Calculated results with some random noise added

4H-silicon carbide in P63mc, O atom occupying a C lattice site complexed with a vacancy on the C sublattice by approximate HSE06 => pair binding energy for O_{C}[2+] + V_{C}[2+] ⇌ (O_{C}-V_{C})[4+] (energy cost of separating the pair) -1.6 eV